Estimated by a model fitted to DFT

formula	symmetry	case	theory	migration barrier [eV]
Y2O3	Ia-3, #206	interstitial F (F_i) diffusion, bixbyite, charge state +1	ML-r2SCAN meta-GGA	1.98
Y3Al5O12	Ia-3d, #230	interstitial vanadium diffusion, garnet, charge state +3	surrogate HSE06 hybrid DFT	1.16
ZnTe	F-43m	Ta migration by the vacancy mechanism, zinc-blende, on Zn's site, paired with a vacancy of Zn, charge -2	estimated r2SCAN meta-GGA	1.45
BN	F-43m, #216	diffusion of the Y_B-V_B complex, zinc-blende, charge state -3	surrogate HSE06 hybrid DFT	3.77
GaN	P63mc, #186	interstitial Sc (Sc_i) diffusion, wurtzite, charge state +3	ML-predicted r2SCAN meta-GGA	1.51
Cu2O	Pn-3m, #224	interstitial Hf (Hf_i) diffusion, cuprite, charge state +4	estimated HSE06 hybrid DFT	1.09
SiC	F-43m, #216	interstitial S (S_i) diffusion, 3C, charge state -2	ML-predicted HSE06 hybrid DFT	1.87
GaAs	F-43m, #216	interstitial C (C_i) diffusion, zinc-blende, charge state -2	ML-r2SCAN meta-GGA	1.03
NiSi	Pnma	W migration by the vacancy mechanism, orthorhombic, on Si's site, paired with a vacancy of Si	ML-r2SCAN meta-GGA	1.86
Sc2O3	Ia-3, #206	interstitial Pt (Pt_i) diffusion, bixbyite, charge state +2	estimated HSE06 hybrid DFT	1.9
InGaZnO4	P2/m, #10	interstitial Bi (Bi_i) diffusion, ordered crystalline, charge state +3	ML-HSE06 hybrid DFT	1.46
MgO	Fm-3m, #225	interstitial Fe (Fe_i) diffusion, rock-salt, charge state +3	ML-r2SCAN meta-GGA	0.81
TaN	P-6m2, #187	diffusion of the Al_N-V_N complex, WC-type	ML-predicted r2SCAN meta-GGA	5.13
Ge	Fd-3m	Ta migration by the interstitial mechanism, diamond-cubic, charge +1	estimated r2SCAN meta-GGA	1.54
HfO2	Pca21	Ru migration by the interstitial mechanism, polar orthorhombic, charge +2	estimated r2SCAN meta-GGA	2.86
ZrSiO4	I41/amd, #141	interstitial Ag (Ag_i) diffusion, zircon-type, charge state 0	ML-estimated r2SCAN meta-GGA	0.06
SiGe	F-43m, #216	interstitial Co (Co_i) diffusion, ordered zinc-blende, charge state +2	estimated r2SCAN meta-GGA	0.6
BAs	F-43m	Y migration by the interstitial mechanism, zinc-blende, charge +1	surrogate HSE06 hybrid DFT	2.32
GaP	F-43m, #216	interstitial vanadium diffusion, zinc-blende, charge state +1	ML-HSE06 hybrid DFT	1.09
TiO2	I41/amd, #141	interstitial Si (Si_i) diffusion, anatase, charge state 0	ML-r2SCAN meta-GGA	1.17
ZnS	F-43m, #216	diffusion of the Si_Zn-V_Zn complex, zinc-blende, charge state 0	surrogate r2SCAN meta-GGA	2.09
ZrO2	P42/nmc, #137	diffusion of the As_O-V_O complex, tetragonal, charge state -1	surrogate HSE06 hybrid DFT	2.98
C	Fd-3m, #227	interstitial O (O_i) diffusion, diamond-cubic, charge state 0	surrogate HSE06 hybrid DFT	3.54
NiSi2	Fm-3m, #225	diffusion of the Te_Ni-V_Ni complex, fluorite-type	ML-estimated r2SCAN meta-GGA	3.3
AlAs	F-43m, #216	interstitial Bi (Bi_i) diffusion, zinc-blende, charge state -1	ML-r2SCAN meta-GGA	1.06
Ga2O3	C2/m, #12	diffusion of the Ta_Ga-V_Ga complex, β-phase, charge state -1	ML-predicted HSE06 hybrid DFT	2.73
Al2O3	R-3c, #167	interstitial Mn (Mn_i) diffusion, corundum, charge state 0	ML-r2SCAN meta-GGA	2.25
Ag	Fm-3m, #225	diffusion of the As_Ag-V_Ag complex, fcc	ML-r2SCAN meta-GGA	0.51
ZrN	Fm-3m, #225	diffusion of the Sc_N-V_N complex, rock-salt	ML-predicted r2SCAN meta-GGA	3.74
Si	Fd-3m, #227	diffusion of the Au_Si-V_Si complex, diamond-cubic, charge state 0	surrogate HSE06 hybrid DFT	1.31
GeO2	P3121, #152	interstitial Cr (Cr_i) diffusion, α-quartz, charge state +1	ML-estimated HSE06 hybrid DFT	0.35
AlN	P63mc, #186	interstitial Si (Si_i) diffusion, wurtzite, charge state -2	estimated r2SCAN meta-GGA	1.41